Machine-learning estimates, not calculations

## wurtzite AlN, Sn substitutional on Al adjacent to a Cl substitutional on N
ML-hybrid DFT (HSE06) results
association energy (energy cost of separating the pair) for Cl_N[1+] + Sn_Al[1-] → (Cl_N–Sn_Al)[0]: 1.79 eV

## 4H-SiC, Cu interstitial adjacent to a Ti substitutional on Si
estimated hybrid DFT (HSE06) results
association energy (energy cost of separating the pair) for Fermi energy at the conduction band edge: 0.76 eV

## monoclinic HfO₂, C interstitial adjacent to a Be substitutional on Hf
ML-hybrid DFT (HSE06) results
association energy (energy cost of separating the pair) for Be_Hf[2-] + Cᵢ[1+] → (Be_Hf–Cᵢ)[1-]: 2.69 eV